Approximate values from a learned model for materials that may not exist (not first-principles results).

ML-r2SCAN+rVV10 run on bcc W(111)/zinc-blende AlSb(110) (remark: this method failed a lab check) finished: work of separation = 2.9 J m-2
ML-r²SCAN run on LaFe2Ga (space group Pmma) finished: plasma energy = 3.1 eV
ML-HSE06 + SOC run on Zn0.5Cd0.5Se/Al0.5Ga0.5P on InP(001) (remark: this method failed a lab check) finished: conduction band lineup (Al₀.₅Ga₀.₅P measured from Zn₀.₅Cd₀.₅Se) = 0.2 eV
ML-r²SCAN run on La₃Ti/ZrO₂ (remark: a learned potential made the glass) finished: W_sep (unrelaxed) = 3.9 J m-2
ML-HSEsol run on Rb3CuO2F2 (space group Immm) finished: predicted band gap = 3.0 eV
ML-HSE06 run on Se6 Sn1 Ti2 (space group P3̄1m, No. 162) finished: predicted band gap = 0.0 eV
ML-r2SCAN+rVV10 run on Cu1 H1 Te1 (space group P1̄, No. 2) finished: modulus of rigidity (G) = 9 GPa
ML-r2SCAN+rVV10 with HSE06 band edges run on Pnma GeSe(100) on Fm-3m Cs2SnCl6(111) finished: valence band lineup (GeSe measured from Cs₂SnCl₆) = 3.0 eV
ML-r2SCAN+rVV10 run on WLaOxNy glass (W:La = 64:36, O:N = 47:53) (remark: a learned potential made the glass) finished: tensile modulus = 88 GPa
ML-r2SCAN+rVV10 run on Hf3 O1 S5 (space group Cm, No. 8) finished: ΔEf = -2.1 eV per atom
ML-HSE06 + SOC run on CdMgTe (Cd content 37.5%)/InAlSb (In content 81.25%) heterojunction on MgTe(110) (remark: this method failed a lab check) finished: valence band lineup (Cd₀.₃₇₅Mg₀.₆₂₅Te measured from In₀.₈₁₂₅Al₀.₁₈₇₅Sb) = -1.2 eV
ML-r2SCAN+U run on Zn2ZrSnO6 (space group R3) finished: effective mass of holes = 4 m_e
an ML model of a learned potential run on Al₀.₇₄Ta₀.₂Si₀.₀₆O₁.₇₃ glass finished: specific mass = 4.2 g/cm^3
ML-r²SCAN run on Zn₀.₇₂P₀.₁₆Ta₀.₁₂O₁.₄₂ glass (remark: a learned potential made the glass) finished: static dielectric constant ε0 = 12
ML-r2SCAN+rVV10 run on Y1 Zn10 Zr1 (space group P3m1, No. 156) finished: predicted band gap = 0.0 eV
an ML model of the study of adsorption in HSE06 (starting from r2SCAN's structures) run on Ba1 Mg6 Zn2 (space group P312, No. 149), (101̄5) face finished: O adsorption energy (HSE06) = -2.1 eV